Machine-learning estimates, not calculations

Compound & Functional & Remark & Interface separation energy [J/m2] \\
\hline
TiSi$_2$ (001) [Fddd]/InSe (0001) [P-6m2] & ML-r2SCAN+rVV10 & this method failed a lab check: work of separation & 0.5 \\